# A fitted model's guesses for materials that may not exist (not calculations)

With ML-DFT (r2SCAN), we obtain for Sr3RhPd2Sn3 (P-62m) a longitudinal wave velocity of 3.73 km s⁻¹.